1. P63mc InN(10-10) on F-43m DyNiSb(100): ML-r²SCAN+rVV10 (remark: this method failed a lab check) work of separation 2.11 J/m²
2. C₉H₁₀EuNO₁₂ in P-1: ML-r²SCAN+rVV10 (remark: without LO-TO splitting) highest phonon wavenumber at q = 0 (without LO–TO splitting) 3719 cm⁻¹
3. Sr₃P₄ (strontium phosphide) in Fdd2, Ge_P center: ML-DD-RSH-CAM (remark: further charges may be stable) acceptor level (0/-) above Ev 0.84 eV
4. intermetallic Ba₃MgIr₃ in Cmcm: ML-r2SCAN meta-GGA modulus of rigidity (G) 20.8 GPa
5. Mg₈Sn₅O₁₆ (magnesium tin oxide) in Pmmm: ML-HSE06 hybrid DFT estimated band gap 2.31 eV
6. intermetallic Ni₈GaV₇ in P-3: ML-r2SCAN meta-GGA ΔEf -0.20 eV/atom
7. 1L ZrNCl/TaS₂: ML-r²SCAN+rVV10 unrelaxed work of adhesion 0.24 J/m²
8. Mo(110) in contact with BaO-ended BaSnO₃(001) (cubic perovskite structure): ML-r²SCAN+rVV10 (remark: this method failed a lab check) work of separation 0.95 J/m²
9. RuIrP₄ (ruthenium iridium phosphide) in P-6m2: ML-r2SCAN meta-GGA Drude plasma frequency 3.21 eV
10. Hg₂BiMgO (mercury bismuth magnesium oxide) in P4/mmm: ML-r2SCAN meta-GGA estimated band gap 0.00 eV
11. Mo(La) alloy at 500 K: ML-r2SCAN meta-GGA free energy of grain boundary segregation -2.16 eV
12. Hf4In2C in I41/amd: ML-r2SCAN meta-GGA B0 128 GPa
13. ordered Zn₀.₅Cd₀.₅Te in P-4m2, Cdᵢ migration, ion charge: 2, path: the easiest: ML-r²SCAN+rVV10 on a learned potential's paths migration barrier Em 0.43 eV
14. intermetallic Pd₂AuAl in Fmmm: ML-r2SCAN meta-GGA estimated band gap 0.00 eV
15. ordered Ga₀.₂Al₀.₈Sb in Cmc2₁, Naᵢ center: an ML model of the study of a defect (r²SCAN+rVV10, against HSE06's band edges) (remark: further charges may be stable) ΔEf of the defect at midgap under optimal growth conditions for its formation 1.05 eV
16. junction between Hg₀.₄₃₇₅Cd₀.₅₆₂₅S and Ge₀.₉₀₆₂₅Sn₀.₀₉₃₇₅, strained to GaAs (001): ML-HSE06 + SOC (remark: this method failed a lab check) ΔEc (Ge₀.₉₀₆₂₅Sn₀.₀₉₃₇₅ relative to Hg₀.₄₃₇₅Cd₀.₅₆₂₅S) 0.72 eV